Values estimated by a neural network for known or invented materials.

When CdAs2 (100) [I4_122] covered by OsSb2 (110) [Pnnm] is calculated with ML-r2SCAN+rVV10 (remark: this method failed a lab check), the work of separation is 1.01 J/m².